According to ML-hybrid DFT (HSE06), SrAg$_{2}$TiS$_{4}$ (No. 121) has a predicted band gap of 1.49 eV.
At the ML-r2SCAN+rVV10 with HSE06 band edges level, the WN(0001)/Ba$_{3}$As$_{2}$O$_{8}$(0001) interface (remark: this method failed a lab check) shows an electron barrier of 1.35 eV.
According to ML-DFT (r2SCAN), Ta4Ti7V3Rh6 (Pnma) has a resistivity at 300 K of 62 μΩ cm.
According to ML-r2SCAN+rVV10, the (110) surface of TlNdW2S8 (C2/c) (remark: 4f levels left out) has an ionization potential of 6.11 eV.
At the ML-DFT (r2SCAN) level, a (11-28)-oriented surface of Ga$_{6}$ThTe$_{8}$ (No. 194) shows a surface energy of 0.36 J/m2.
At the ML-DFT (r2SCAN) level, Sr2Mg6Ga8Ag3Au (P1) shows a plasma frequency of 4.40 eV.
At the ML-DFT (r2SCAN) level, the (101) surface of Sc2BiBPd3Pt2 (P21/m) shows a work function of 4.22 eV.
At the ML-DFT (r2SCAN) level, Mg$_{4}$NiPdSi$_{2}$ (No. 187) (remark: without LO-TO splitting) shows a highest zone-center phonon of 358 cm-1.
According to ML-r2SCAN+rVV10, amorphous Sb60Ga40 oxide (remark: a learned potential made the glass) has a formation energy of -1.66 eV/atom.
According to ML-r2SCAN+rVV10, amorphous Zr nitride (remark: a learned potential made the glass) has a formation energy of -1.82 eV/atom.
According to ML-DFT (r2SCAN), the Mg–Co antisite pair in KMg$_{2}$InCoF$_{11}$ (No. 19) (charge: 0) has an energy to exchange two nearby atoms of 0.30 eV.
According to ML-DFT (r2SCAN), TiRhBe2 (Fm-3m) has a predicted band gap of 0.00 eV.